These calculated values have been blurred a little, so none is exact

- HfZrO4 (space group Pc), nearest-neighbour pair of N occupying one O site and W occupying one Hf site, an ordered alloy: approximate HSE06 (remark: the host may rearrange around N_O–W_Hf(+7); N_O–W_Hf(+7) may not be converged; the host may rearrange around N_O(+5); N_O(+5) may not be converged; a level of N_O–W_Hf may be missing) energy released by the reaction N_O(+5) + W_Hf(+2) → N_O–W_Hf(+7) -1.55 eV
- monoclinic HfO2, Al occupying one Hf site as a nearest neighbour of Sn on the Hf sublattice: approximate HSE06 0/-1 level below the conduction band minimum 4.69 eV
- α-Al2O3, vacancy of Al next to interstitial H: approximate HSE06 (remark: v_Al can rearrange into a lower defect) stabilization energy of the pair in v_Al(-2) + H_i(+1) → v_Al–H_i(-1) 2.77 eV